{"compound": "Ni8Ba2Sb", "space_group": "C2/m, no. 12", "system": "(51-1) surface", "method": "an ML model of the study of adsorption in HSE06 (starting from r²SCAN's structures)", "adsorption energy of S by HSE06 [eV]": -2.5}
{"compound": "Te16.1Al9.8Zr9.1O65 glass", "method": "ML-r²SCAN+rVV10", "remark": "a learned potential made the glass", "Young's modulus [GPa]": 72}
{"compound": "GaSbTe4", "space_group": "C2/m, no. 12", "method": "ML-HSE06+D3", "energy of formation [eV/atom]": -0.1}
{"compound": "Rb2RuBr5Cl", "space_group": "Fmm2, no. 42", "method": "ML-r²SCAN+U+rVV10", "hole mass [m_e]": 3.0}
{"compound": "amorphous Ti53Zr47 oxide", "method": "ML-r²SCAN+rVV10", "remark": "a learned potential made the glass", "density [g/cm³]": 4.7}
{"compound": "GeSiS glass (atomic ratio Ge:Si:S = 6:5:89)", "method": "ML-r2SCAN", "remark": "a learned potential made the glass", "static dielectric constant": 4.7}
{"compound": "InSnS3", "space_group": "P-31m, no. 162", "system": "(2-1-11) surface", "method": "ML-r2SCAN", "ionization energy [eV]": 6.0}
{"compound": "K0.5Ag0.5NbO3/PbTi0.5Ge0.5O3 on Ba0.5Sr0.5TiO3(001)", "method": "an ML model of a dielectric-dependent hybrid with spin–orbit coupling", "remark": "this method failed a lab check", "electron barrier from the first layer into the second [eV]": 1.1}
{"compound": "Al33Nb2.7Ge2.7O61.6 glass", "method": "ML-r²SCAN with HSE06's shift", "remark": "a learned potential made the glass; this method failed a lab check", "predicted Tauc gap [eV]": 4.7}
{"compound": "half-Heusler HoPdSb", "method": "ML-r2SCAN", "mean electron mass [m_e]": 0.6}
{"compound": "Ba2Au6As5", "space_group": "I4/mmm, no. 139", "system": "(107) surface", "method": "ML-RPBE", "adsorption energy of H by RPBE [eV]": 0.1}
{"compound": "NbP2MoO6", "space_group": "R3, no. 146", "method": "ML-r²SCAN+U and HSE06", "electronic permittivity": 4.3}